Estimated by a model fitted to DFT

{"compound": "Pmc21 ScAlN2(100) [wurtzite (11-20)] on P-4m2 InGaSb2(100) [zincblende (110)]", "method": "estimated r2SCAN+rVV10", "work of separation W_sep [J/m²]": 0.73}